Learned estimates of DFT results for real and hypothetical materials (not simulated directly).

We ran ML-r2SCAN with HSE06 band edges on substitutional Rh on the Hf site (Rh_Hf) in Na₂HfSi₂O₇ in P-1, No. 2 (remark: further charges may be stable) and found that its acceptor level (0/-) above Ev is 2.65 eV. We ran ML-PBEsol on YZrAs₂ in R-3m, No. 166 and found that its shear modulus is 64 GPa.